Surrogate-model predictions

| compound | symmetry | case | method | pairing energy for Fermi level at the host's own trapped hole's level (energy released on pairing) [eV] |
|---|---|---|---|---|
| monoclinic HfO2 | P21/c | P on O's site next to interstitial Li | surrogate HSE06 hybrid DFT | -1.01 |